Rough figures, taken from calculations and perturbed at random

formula  symmetry  case  method  binding energy Eb (Sr(Hf)[0] + Sr(Hf)[0] -> (Sr(Hf)-Sr(Hf))[0], positive if bound) [eV]
polar orthorhombic hafnium(IV) oxide  No. 29  Sr at the Hf position next to Sr at the Hf position  approximate HSE  0.34